Estimates from a network trained on simulations for possibly hypothetical materials (not first-principles results)

Crystal  Symmetry  Case  Functional  Remark  Result
LaSn$_{3}$ on a GaAs (001) substrate  -  -  ML-r²SCAN with HSE06 band edges  this method failed a lab check  n-SBH 0.4 eV
FrGaTe  P63/mmc  (11-22) surface  ML-r²SCAN+rVV10  -  surface energy per unit area 0.3 J/m²
stannite CuZn$_{2}$GaS$_{4}$  -  Cu–Ga exchange defect, charge: 0  ML-r²SCAN+rVV10  -  formation energy of a close antisite pair 1.2 eV
monoclinic KGdSiSe$_{4}$  P2$_{1}$  -  ML-DFT-r2SCAN  -  shear modulus of elasticity 13 GPa
CaF$_{2}$ (111) contacted by ThN (111)  -  -  ML-r²SCAN+rVV10 with HSE06 band edges  this method failed a lab check  n-SBH 1.9 eV
cubic CoFe$_{5}$O$_{8}$  F$\bar{4}$3m  -  ML-r²SCAN+U  -  shear modulus of elasticity 69 GPa
K3 Na1 O6 Pu2  C2/c, monoclinic  (021)-oriented surface  ML-r²SCAN+U  -  VBM depth below vacuum 2.7 eV
Ca2MgBi2  Cmc21  -  ML-r²SCAN+rVV10  -  shear modulus of elasticity 21 GPa
hexagonal Dy$_{3}$Zn$_{7}$Ta$_{2}$  P6$_{3}$/mmc  -  ML-DFT-r2SCAN  -  formation energy per atom -0.3 eV atom⁻¹
tetragonal Cs$_{8}$Er$_{8}$Ag$_{9}$Hg$_{3}$  I4/mmm  -  ML-r²SCAN+rVV10  4f levels left out  estimated energy gap 0.0 eV
Si$_{0.56}$Y$_{0.18}$B$_{0.17}$Al$_{0.09}$O$_{1.19}$N$_{0.4}$ glass  -  -  ML-r²SCAN with HSE06's shift  a learned potential made the glass; this method failed a lab check  estimated optical band gap (Tauc) 5.2 eV
monolayer WSSe (S side down) on a graphite electrode  -  -  ML-r²SCAN+rVV10 with HSE06 band edges  this method failed a lab check  n-SBH 0.5 eV
KCl (110) grown on tetragonal SnS$_{2}$ (110), fit 3  -  -  ML-r²SCAN+rVV10  this method failed a lab check  work of separation 0.3 J/m²
Ca2Ta3GaWO13  P21  at 300 K  ML-DFT-r2SCAN  -  κ$_{L}$ (isotopically pure) 2.3 W m-1 K-1
monoclinic BS$_{2}$  P2$_{1}$/c  N-for-S substitution  ML-r²SCAN+rVV10 with HSE06 band edges  further charges may be stable  (+/0) defect level above the top of the valence band 0.4 eV
trigonal RaSr$_{2}$O$_{3}$ (01$\bar{1}$2) surface  P$\bar{3}$m1  -  ML-DFT-r2SCAN  -  surface energy per unit area 0.5 J/m²
Re(0001) on VSi-ended V3Si(001) (A15 structure)  -  -  ML-r²SCAN+rVV10  this method failed a lab check  work of separation 5.0 J/m²
Sr3Ni2Pt7  R-3m  -  ML-DFT-r2SCAN  -  formation energy per atom -0.7 eV atom⁻¹
tetragonal Ag$_{2}$BeGa$_{2}$S$_{5}$ (1 1 0) surface  I$\bar{4}$2d  -  ML-DFT-r2SCAN  -  VBM depth below vacuum 6.2 eV
BaMg$_{2}$P$_{2}$ (0001) contacted by Co$_{2}$FeAl (110)  -  -  ML-r²SCAN+rVV10 with HSE06 band edges  this method failed a lab check  n-SBH 0.2 eV
trigonal Ca$_{2}$PtIn$_{6}$  P$\bar{3}$m1  -  ML-DFT-r2SCAN  -  shear modulus of elasticity 15 GPa
triclinic CsAs$_{2}$S$_{4}$  P$\bar{1}$  -  ML-r²SCAN+rVV10  -  m$_{h}$ 1.4 mₑ
(Al$_{2}$O$_{3}$)$_{0.403}$(La$_{2}$O$_{3}$)$_{0.277}$(SiO$_{2}$)$_{0.319}$ glass  -  -  ML-DFT-r2SCAN  a learned potential made the glass  form. energy -3.3 eV atom⁻¹
orthorhombic TiAlAs$_{2}$ (0 1 0) surface  Pnma  -  ML-RPBE  -  surface energy per unit area 0.7 J/m²
BaCO$_{3}$ (001)/ZnTe (110) heterojunction  -  -  ML-r²SCAN+rVV10 with HSE06 band edges  -  band offset VBM(BaCO$_{3}$) − VBM(ZnTe) -1.2 eV
rhombohedral Mg$_{2}$InTaO$_{6}$  R3  -  ML-DFT-r2SCAN  without LO-TO splitting  highest Γ-point phonon frequency 770 1/cm
orthorhombic Hf$_{6}$ZrIn  Amm2  -  ML-DFT-r2SCAN  -  shear modulus of elasticity 50 GPa
Pt$_{3}$Sn (111)/NaTaO$_{3}$ (120) interface  -  -  ML-r²SCAN+rVV10  this method failed a lab check  work of separation 0.7 J/m²
triclinic LiAg$_{7}$Cd$_{4}$Si$_{4}$S$_{16}$ (0 1 1) surface  P1  -  ML-DFT-r2SCAN  -  VBM depth below vacuum 5.8 eV
cubic W$_{24}$Mo$_{7}$Sn  Fm$\bar{3}$m  -  ML-DFT-r2SCAN  -  bulk elastic modulus 304 GPa
CuZn on a GaP (001) substrate  -  -  ML-r²SCAN with HSE06 band edges  this method failed a lab check  n-SBH 1.3 eV
Si$_{0.63}$Mg$_{0.33}$Y$_{0.04}$ON$_{0.43}$ glass  -  -  ML-r²SCAN+rVV10  a learned potential made the glass  energy of formation from the elements -2.4 eV atom⁻¹